Crystal, Functional, Intergranular segregation free energy [eV]
Mo in Ni at 500 K, ML-r²SCAN, -0.3
manganese in cobalt at 450 K, ML-r²SCAN, -0.3
zinc in cobalt at 650 K, ML-r²SCAN, -0.2
mercury in palladium at 700 K, ML-r²SCAN, -0.2
gold in ruthenium at 550 K, ML-r²SCAN, -0.7
manganese in nickel at 800 K, ML-r²SCAN, -0.2
strontium in ruthenium at 700 K, ML-r²SCAN, -1.7
hydrogen in tungsten at 650 K, ML-r²SCAN, -1.4
rhodium in copper at 850 K, ML-r²SCAN, -0.1
titanium in copper at 400 K, ML-r²SCAN, -0.5
niobium in platinum at 650 K, ML-r²SCAN, -0.1
aluminum in molybdenum at 500 K, ML-r²SCAN, -0.2